At the ML model of the study of a defect (r2SCAN, against HSE06's band edges, with one trapped carrier's self-interaction removed) level, I on Te's site in Ba3Te2O9 (space group P63/mmc) (remark: further charges may be stable) shows a defect formation enthalpy at mid-gap E_F under the growth conditions most favourable to the defect of 0.63 eV.
According to ML-DFT (r2SCAN), crystalline Zr3TiN4 on amorphous HfSiO4 with 2 O/nm² between them (remark: a learned potential made the glass; this method failed a lab check) has a Φ_m,eff of 4.28 eV.
According to ML-hybrid DFT (HSE06), the (11-21) surface of Sr3GaAsS7 (space group P-31c) (from the bulk band edges) has an ionization potential of 5.77 eV.
According to ML-DFT (r2SCAN), the (100) surface of Ag7S4 (space group P21212) has a work function of 5.44 eV.